Estimates, from a fitted model

The ML-estimated bulk modulus of Mg₀.₅₆Fe₀.₄₄O is 140 gigapascals (room temperature).

The ML-estimated formation enthalpy of Sc₂FeSe₄ is -1.5 eV/atom (room temperature).

The ML-estimated thermal conductivity of Cs₄CdAs₂ is 0.0055 W/(cm K) (room temperature).

The ML-estimated formation enthalpy of NaYSiSnSe6 is -1.0 eV/atom (room temperature).

The ML-estimated formation enthalpy of TaI₅ (C2/c) is -0.45 eV/atom (room temperature).

The ML-estimated band gap of GaAs₀.₀₇P₀.₉₃ is 2.12 electronvolts (room temperature).

The ML-estimated formation enthalpy of Br₄Re is -0.46 eV/atom (room temperature).

The ML-estimated melting point T_m of Ca₅Br₈ is 930 kelvins (room temperature).

The ML-estimated atomic volume Ω of KTcF₆ is 15.08 Å³ (room temperature).

The ML-estimated formation enthalpy of SnTi₂S₆ is -1.1 eV/atom (room temperature).

The ML-estimated electronic dielectric constant of SF₅ is 2.33 (room temperature).

The ML-estimated a lattice parameter of BaBe₂P₂ (P3̄m1) is 3.82 angstroms (room temperature).